Task: estimate the ML-r²SCAN on a learned potential's paths result for Rb diffusing interstitially in Cd1 Rb2 S2 Se2 Si1 in C2 (ion charge: 1, path: the easiest).
Answer: diffusion barrier 0.15 eV

Q: What does ML-HSE06 on a learned potential's paths give for Co vacancy hopping in Co$_2$SiO$_4$ (cobalt(II) orthosilicate) in Pnma (ion charge: 2, path: the easiest)?
A: The diffusion barrier is 0.70 eV.

Q: What does ML-r²SCAN+rVV10 on a learned potential's paths give for Gd vacancy hopping in Gd1 Li3 S3 in P1 (ion charge: 2, path: the easiest)?
A: The diffusion barrier is 1.84 eV.

Task: estimate the ML-HSE06 on a learned potential's paths result for Br vacancy hopping in Br1 Dy1 Mo1 O4 in P1 (ion charge: -1, path: the easiest).
Answer: diffusion barrier 1.07 eV

Task: estimate the ML-r²SCAN on a learned potential's paths result for Be migration by the interstitial mechanism in LaBe2Si2 in P-3m1 (path: the easiest).
Answer: diffusion barrier 0.60 eV

Task: estimate the ML-r²SCAN on a learned potential's paths result for Cu diffusing interstitially in Cu2 Er1 Ge2 in I4/mmm (path: the easiest).
Answer: diffusion barrier 0.28 eV

Q: What does ML-r²SCAN on a learned potential's paths give for Ag migration by the vacancy mechanism in LiMn3Ag4S4 in Pbcn (charge: 1, path: the easiest)?
A: The diffusion barrier is 0.19 eV.

Q: What does ML-HSE06 on a learned potential's paths give for Zn migration by the interstitial mechanism in Al2ZnSnN12 in P21/c (charge: 2, path: the easiest)?
A: The diffusion barrier is 0.71 eV.

Task: estimate the ML-HSE06 on a learned potential's paths result for Ba vacancy hopping in Ba3 Te4 in Fdd2 (path: the easiest).
Answer: diffusion barrier 0.81 eV

Task: estimate the ML-HSE06 on a learned potential's paths result for Mg vacancy hopping in As1 Ga1 Mg1 Se1 in R3m (ion charge: 2, path: the easiest).
Answer: diffusion barrier 0.88 eV

Q: What does ML-r²SCAN on a learned potential's paths give for Cu vacancy hopping in Ca1 Cu1 Mg1 Se4 V1 in Pnma (path: the easiest)?
A: The diffusion barrier is 0.63 eV.

Q: What does ML-HSE06 on a learned potential's paths give for Pr migration by the interstitial mechanism in Pr2ZnB2MoH2O11 in P-1 (charge: 2, path: the easiest)?
A: The diffusion barrier is 1.29 eV.